Machine-learning estimates for materials that may not exist:

Crystal, Symmetry, System, Method, Remark, Result
C7H7IN2O, C2/c, As on O's site, ML-DD-RSH-CAM, further charges may be stable, ε(0/-) − Ev 2.97 eV
Ge4Te4SeS3, Cm, -, ML-DFT-r2SCAN, -, ΔEf -0.16 eV atom⁻¹
ordered Mg0.3Cd0.45Hg0.25Te, #215, -, ML-DFT-r2SCAN, -, modulus of rigidity 13.5 GPa
MgAlO(BO3), Pmc21, Be on B's site, ML-DD-RSH-CAM, further charges may be stable, ε(0/-) − Ev 2.87 eV
interface between Bi(0001) and α-cristobalite-type SiO2(101), -, -, ML-r2SCAN+rVV10, this method failed a lab check, interfacial work of separation 0.19 J m-2
InAs(110) covered by VRh, -, -, ML-DFT-r2SCAN, -, interfacial energy σ 0.51 J m-2
HfAg3FrTe4, #215, -, ML-DFT-HSE06, -, estimated electronic band gap 2.40 eV
In4Na16GeSe12, #15, -, ML-DFT-r2SCAN, -, modulus of rigidity 11.8 GPa